| crystal | symmetry | system | method | remark | result |
|---|---|---|---|---|---|
| gallium(II) selenide (GaSe) | P-6m2 | bromine dopant on a selenium site, in the growth that favours it most | ML-r2SCAN+rVV10 with HSE06 band edges | further charges may be stable | formation energy with Fermi level at valence band top (charge -1) 2.64 eV |
| Ga4Rh2Ni3 | C2/m | - | ML-r2SCAN meta-GGA | - | absorption of a small sphere in water (700 to 1350 nm) 5.54 μm²/μm³ |